# Values estimated by a neural network for real and hypothetical materials (not simulated directly)

* rhombohedral LaKS2 (R-3m): ML-r2SCAN shifted to the HSE06 gap refractive index at 589 nm for light polarized along c 2.13